Crystal	Theory	Remark	Estimated E_Tauc [eV]
amorphous La86Nb8Al6 oxide	ML-r2SCAN with HSE06's shift	a learned potential made the glass; this method failed a lab check	4.71